tetragonal Ag2SiAs2 [I-42d, No. 122]
functional: ML-r²SCAN
average LO phonon energy: 21.4 meV

Zn3Te2Se [Imm2]
functional: ML-r2SCAN+rVV10 and r2SCAN
average LO phonon energy: 27.4 meV

SrZn15SeS15 [Pmc21]
functional: ML-r2SCAN+rVV10 and r2SCAN
average LO phonon energy: 37.3 meV

orthorhombic Si12H21C6O [Cmc21, No. 36]
functional: ML-r2SCAN+rVV10 and r2SCAN
average LO phonon energy: 57.0 meV

hexagonal BaGeP3O9 [P-6c2, No. 188]
functional: ML-r²SCAN
average LO phonon energy: 46.5 meV

SrBiSi5O2N7 [P1]
functional: ML-r²SCAN
average LO phonon energy: 50.0 meV

triclinic HgLi4SO5 [P1, No. 1]
functional: ML-r²SCAN
average LO phonon energy: 52.4 meV

orthorhombic CuBiBaSe2S [Cmcm, No. 63]
functional: ML-r²SCAN
average LO phonon energy: 20.4 meV

CaAl2O4 [F-43m]
functional: ML-r²SCAN
average LO phonon energy: 78.5 meV

FeMnTe [Pnma]
functional: ML-r²SCAN
average LO phonon energy: 26.6 meV

Ba2CaZrS5 [P2/c]
functional: ML-r2SCAN+rVV10 and r2SCAN
average LO phonon energy: 33.1 meV

triclinic Ta2Sr2O7 [P-1, No. 2]
functional: ML-r²SCAN
average LO phonon energy: 56.7 meV

tetragonal PbZrO4 [I-4m2, No. 119]
functional: ML-r²SCAN
average LO phonon energy: 64.2 meV

triclinic CrLa6Ge2S14 [P1, No. 1]
functional: ML-r2SCAN+rVV10 and r2SCAN
average LO phonon energy: 30.0 meV

TlCuO2 [Cmcm]
functional: ML-r²SCAN
average LO phonon energy: 27.7 meV

rhombohedral TmBiB2O6 [R-3, No. 148]
functional: ML-r²SCAN
average LO phonon energy: 55.2 meV

monoclinic NbON [P21/c, No. 14]
functional: ML-r²SCAN
average LO phonon energy: 86.5 meV

triclinic InTlCa5B6O17 [P1, No. 1]
functional: ML-r²SCAN
average LO phonon energy: 54.4 meV

PdMn2O6 [C2/c]
functional: ML-r²SCAN
average LO phonon energy: 78.2 meV

tetragonal TaYBa2O6 [I4/m, No. 87]
functional: ML-r²SCAN
average LO phonon energy: 65.7 meV

tetragonal HfBa2S4 [I4/mmm, No. 139]
functional: ML-r2SCAN+rVV10 and r2SCAN
average LO phonon energy: 31.7 meV

Na2Sr3TaP3O7 [Pc]
functional: ML-r2SCAN+rVV10 and r2SCAN
average LO phonon energy: 43.9 meV

monoclinic CaPCuS3 [P21/m, No. 11]
functional: ML-r²SCAN
average LO phonon energy: 30.5 meV

monoclinic YLa7Te12 [C2/m, No. 12]
functional: ML-r2SCAN+rVV10 and r2SCAN
average LO phonon energy: 18.9 meV

monoclinic Mg3YSb5Se6S6 [Cm, No. 8]
functional: ML-r²SCAN
average LO phonon energy: 24.1 meV

CoPO4 [P21/c]
functional: ML-r²SCAN
average LO phonon energy: 75.8 meV

PrBiHf2O7 [Cc]
functional: ML-r²SCAN
average LO phonon energy: 59.7 meV

monoclinic TiCdN3H6Cl3 [C2/c, No. 15]
functional: ML-r2SCAN+rVV10 and r2SCAN
average LO phonon energy: 34.4 meV

orthorhombic CuAlGe4Se10 [Ibam, No. 72]
functional: ML-r2SCAN+rVV10 and r2SCAN
average LO phonon energy: 27.8 meV

Tl2InTaS5 [Pc]
functional: ML-r²SCAN
average LO phonon energy: 20.3 meV

monoclinic NiSiS3 [C2/m, No. 12]
functional: ML-r2SCAN+rVV10 and r2SCAN
average LO phonon energy: 53.4 meV

cubic NbAlBaRaO6 [F-43m, No. 216]
functional: ML-r²SCAN
average LO phonon energy: 80.1 meV